formula & symmetry & method & cohesive energy of the solid [eV/atom] \\
\hline
Si$_3$Sn$_2$Ge & P4/mmm & ML-r2SCAN meta-GGA & 3.8 \\
FeNiPdAl & P63mc & ML-r2SCAN meta-GGA & 4.6 \\
Sn$_6$Ni$_{34}$Tl$_6$N$_{11}$ & P4/m & ML-r2SCAN meta-GGA & 4.3 \\
Al$_7$Zn$_2$Ca$_3$ & R$\bar{3}$m & ML-r2SCAN meta-GGA & 3.2 \\
Zn6Ho2VO5Se4 & P2/c & ML-r2SCAN meta-GGA & 4.4 \\
Sn$_4$ZnPd$_3$Y$_2$ & P$\bar{4}$m2 & ML-r2SCAN meta-GGA & 4.1 \\
Ba3Cu5Ag10 & P-3m1 & ML-r2SCAN+rVV10 & 3.3 \\
Rb$_2$Cs$_4$O & P2$_1$/m & ML-r2SCAN meta-GGA & 1.9 \\
Yb4Pb3C2 & P6222 & ML-r2SCAN meta-GGA & 4.0 \\
Zn$_2$Co$_5$B$_2$ & Cmce & ML-r2SCAN meta-GGA & 4.4 \\
PtIn$_3$Zr$_5$Mg & C2/m & ML-r2SCAN meta-GGA & 4.8 \\
Sn6Pt2Ag & P-3m1 & ML-r2SCAN meta-GGA & 4.0 \\
K2GeTe3Se12 & P-1 & ML-r2SCAN meta-GGA & 2.7 \\
Ba2Ca3Zn2In3 & C2/c & ML-r2SCAN meta-GGA & 2.5 \\
TlNa$_6$Sb$_4$ & C2/c & ML-r2SCAN+rVV10 & 2.3 \\
Nb7As9O23 & P1 & ML-r2SCAN+rVV10 & 5.6 \\
Y2U2Tl2TeS7 & P1 & ML-r2SCAN+rVV10 & 5.1 \\
La$_4$O$_4$I$_3$Br & P4mm & ML-r2SCAN+rVV10 & 6.0 \\
Ag$_{10}$Sc$_3$Sm$_2$Ba$_4$S$_{14}$ & P$\bar{3}$m1 & ML-r2SCAN meta-GGA & 4.4 \\
SnBiSe$_2$I & Pnma & ML-r2SCAN+rVV10 & 3.0 \\
Zr$_2$TaRu$_3$ & P$\bar{3}$m1 & ML-r2SCAN meta-GGA & 7.0 \\
AgZnPSe4 & I-4 & ML-r2SCAN+rVV10 & 3.0 \\
Mg$_{31}$CaO$_{32}$ & Cc & ML-r2SCAN meta-GGA & 5.2 \\
AgAu5Al2 & Immm & ML-r2SCAN meta-GGA & 3.6 \\
Sn$_2$Pb$_2$As$_3$ & Cmmm & ML-r2SCAN meta-GGA & 3.0 \\
Co$_2$Te$_6$Mo$_2$Pt$_2$S$_5$ & Pmmm & ML-r2SCAN+rVV10 & 4.2 \\
BiCd$_2$HfThNa$_2$SbAs$_2$ & P3m1 & ML-r2SCAN meta-GGA & 3.3 \\
Rh$_2$Ir$_3$Ga$_4$In$_9$ & P$\bar{1}$ & ML-r2SCAN meta-GGA & 3.9 \\
ZnAgRb$_2$F$_6$ & I4/mmm & ML-r2SCAN meta-GGA & 3.5 \\
AuGe & Pmma & ML-r2SCAN meta-GGA & 3.5 \\
Sn$_{16}$Zr$_6$CeNO$_{48}$ & P3 & ML-r2SCAN meta-GGA & 5.5 \\
TmRh3C & Pm-3m & ML-r2SCAN meta-GGA & 6.3 \\